NiHf4O3 [R-3m] by ML-r²SCAN -> modulus of elasticity in shear 97 GPa